Approximate values from a learned model for possibly hypothetical materials:

Rb3Ga3Sb2 in R-3m, (01-18)-oriented surface, from the bulk band edges by ML-HSE06 -> electron affinity 2.0 eV
Ra(OH)I in Pnma, (101) surface, from the bulk band edges by ML-HSE06 -> electron affinity 1.3 eV
IrBiS in Pca21, (010)-oriented surface, from the bulk band edges by ML-HSE06 -> electron affinity 4.5 eV
CaNi4O5 in Immm, (010)-oriented surface, from the bulk band edges by ML-r2SCAN+U -> electron affinity 1.4 eV
Sc2Te3O12 in Pbcn, (010) surface, from the bulk band edges by ML-r2SCAN -> electron affinity 5.8 eV
SrScS2F in P4/mmm, (211) surface, from the bulk band edges by ML-HSE06 -> electron affinity 3.3 eV
zirconium(IV) nitride in R-3m, (01-15)-oriented surface, from the bulk band edges by ML-r2SCAN -> electron affinity 3.2 eV
LuRe6Cl18 in R-3, (10-11) surface, from the bulk band edges by ML-r2SCAN+rVV10 -> electron affinity 5.3 eV
SrPb4Se5 in R-3m, (0001)-oriented surface, from the bulk band edges by ML-r2SCAN -> electron affinity 3.4 eV
copper indium sulfide in Pna21, (120)-oriented surface, from the bulk band edges by ML-r2SCAN -> electron affinity 4.8 eV
La2ScSbO7 in Imma, (110)-oriented surface, from the bulk band edges by ML-r2SCAN -> electron affinity 2.2 eV
Cu2SiAgPO7 in P1, (13-2)-oriented surface, from the bulk band edges by ML-r2SCAN+U -> electron affinity 5.3 eV
Sr3Sc2O6 in I4/mmm, (105)-oriented surface, from the bulk band edges by ML-HSE06 -> electron affinity 0.5 eV
ScNb2Al14Zn4N21 in Cmm2, (110)-oriented surface, from the bulk band edges by ML-HSE06 -> electron affinity 2.0 eV
BaLu2O4 in Pnma, (101)-oriented surface, from the bulk band edges by ML-HSE06 -> electron affinity 0.6 eV
Tl3AsS6 in P21/m, (001)-oriented surface, from the bulk band edges by ML-r2SCAN+rVV10 -> electron affinity 3.9 eV